Estimates, from a fitted model

ML-estimated average atomic volume [Å³]
YNpB$_5$O$_{11}$F: 11.03
SrUNi4P4O18: 11.93
Cs$_2$ThTe$_3$O$_{12}$: 16.71
Cs$_2$Pu(F$_2$O)$_2$: 20.7
Cs2USb2O9: 18.44
Li$_2$PaCl$_7$: 25.0
La$_3$Pu$_2$O$_9$: 14.99
MgPa$_2$O$_6$: 12.81